According to ML-r2SCAN, Ba2AuMg4Si3 (space group P-4m2, #115) has a cohesive energy per atom of 3.21 eV atom⁻¹.
According to ML-r2SCAN, Gd2PdO5 (space group Immm) has a cohesive energy per atom of 5.75 eV atom⁻¹.
At the ML-r2SCAN level, KO3 (space group P21/c) shows a cohesive energy per atom of 2.99 eV atom⁻¹.
At the ML-r2SCAN level, Ca3Pt2Sn7 (space group Cmmm) shows a cohesive energy per atom of 3.94 eV atom⁻¹.